Machine-learning estimates, not calculations

[ML-estimated r2SCAN+rVV10] Pm-3m MgAg(111) on Fm-3m CaO(100) (remark: this method failed a lab check: work of separation): ideal work of separation = 0.84 J/m²
[ML-estimated r2SCAN+rVV10] Pm-3n Nb3Pt(111) on R-3m As(0001): ideal work of separation = 3.25 J/m²